Read every value below as a machine-learned estimate of what the stated method would give, not as a calculation or measurement. Some random noise has been added.

Method: ML-estimated r²SCAN; property: energy of segregation (dopant at the optimal interface site minus dopant in the semiconductor); structure: the YGe/Si(100) heterointerface hosting tellurium substituting for Si (remark: an idealized interface); value: about -2.7 eV.
In ML-estimated HSE06, the total vacancy-dopant binding energy associated with the vacancy-dopant cluster P3AlV in elemental silicon-I (remark: all defects neutral) is about 6.67 eV.
The value we adopt for the ML-estimated r²SCAN segregation energy (energy change on moving the dopant from inside the semiconductor to its most stable interface site) of a substitutional magnesium atom at the boundary between Si(100) and a film of amorphous Zr$_{0.9}$Al$_{0.1}$O$_{1.95}$ (remark: an idealized interface; a learned potential made the glass) is about -1.4 eV.
This section concerns an indium–bromine defect pair (In<sub>Si</sub>–Br<sub>Ge</sub>) in zinc-blende Si<sub>0.5</sub>Ge<sub>0.5</sub> (F-43m, No. 216, ordered arrangement of the alloy atoms), whose pairing energy (neutral pair from neutral constituents, positive = bound) in ML-estimated HSE06 is 1.97 eV.
The relaxed work of separation (cost per unit area of detaching the film, with the impurity on the more favourable face) that ML-estimated r²SCAN assigns to Ta(110) bonded to TiN(001) with chlorine impurities at 5.6e14 cm⁻² in between (remark: not checked against measurements) is 0.0 J/m².
Based on ML-estimated HSE06, the binding energy of the complex (neutral defects, positive if bound) for a vacancy of B next to As on B's site in h-BN (P63/mmc) is estimated at about 5.2 eV.
In the ML-estimated HSE06 description of the complex formed when an interstitial sodium atom joins the vacancy-centred P3V cluster in diamond cubic Si (Fd-3m), the attachment energy (one extra neutral interstitial joining a neutral cluster, positive if bound) is about 3.1 eV.
Going by ML-estimated r2SCAN+rVV10, the relaxed adhesion energy (work per area to split the interface, minimized over which surface keeps the impurity) for a layer of Pb(001) on a substrate of TaSi$_{2}$(10$\bar{1}$1) with a sheet density of 8.1e14 carbon atoms per cm² sandwiched between them (remark: this method has passed no lab check, and failed one on pairs that react) should be about 0.6 J/m².
